ML-DFT (r2SCAN) gives AlPC2 (#15) a low-frequency dielectric constant of 15.

ML-DFT (r2SCAN) gives CdNb4O11 (#182) a low-frequency dielectric constant of 116.

ML-r2SCAN and HSE06 gives Ba3SrNb2O9 (C2/m) a low-frequency dielectric constant of 51.

ML-r2SCAN and r2SCAN+rVV10 gives Rb3Sn2PtBr9 (#5) a low-frequency dielectric constant of 13.

ML-hybrid DFT (HSE06) gives Cu3W2O9 (P21/m) a low-frequency dielectric constant of 7.

ML-DFT (r2SCAN) gives lutetium oxysulfide (Lu2O2S) (#164) a low-frequency dielectric constant of 13.

ML-DFT (r2SCAN) predicts that SrCa3As6O13 (#182) has a low-frequency dielectric constant of 9.

ML-DFT (r2SCAN) predicts that Pb2Bi2Te5 (#164) has a low-frequency dielectric constant of 117.

ML-r2SCAN and r2SCAN+rVV10 predicts that Sb8PbSe6S7 (#2) has a low-frequency dielectric constant of 79.

ML-r2SCAN and r2SCAN+rVV10 gives ZnVCl4 (#2) a low-frequency dielectric constant of 5.3.

ML-r2SCAN0 gives LaCdB5O10 (#82) a low-frequency dielectric constant of 10.

ML-r2SCANh predicts that MgSnGeO5 (#15) has a low-frequency dielectric constant of 12.